Compound, Theory, Remark, Unrelaxed work of separation [J m-2]
largely disordered GaZn electrode on a-ZrO2, ML-DFT (r2SCAN), a learned potential made the glass, 0.94
crystalline Mo3TlN4 electrode on a-Al2O3, ML-DFT (r2SCAN), a learned potential made the glass, 1.12
"crystalline NbZr electrode on a-ZrO2, interfacial oxygen 7 nm⁻²", ML-DFT (r2SCAN), a learned potential made the glass, 3.06
AuAl electrode on a-Al2O3, ML-DFT (r2SCAN), a learned potential made the glass, 1.64
crystalline Nb3TaN4 electrode on a-Al2O3, ML-DFT (r2SCAN), a learned potential made the glass, 0.96
crystalline W3Zr electrode on a-HfO2, ML-DFT (r2SCAN), a learned potential made the glass, 3.49
AlSi on amorphous ZrO2, ML-DFT (r2SCAN), a learned potential made the glass, 2.43
crystalline MoNi on amorphous ZrO2 with 4.5 O/nm² between them, ML-DFT (r2SCAN), a learned potential made the glass, 2.96